PtAl₄Ge in P4/mmm, (1 1 1)-oriented surface / ML-r2SCAN meta-GGA / workfunction 4.29 eV
Y₂Fe₃Ru in R3̄m, (213̄1)-oriented surface / ML-DFT (PBEsol) / workfunction 3.29 eV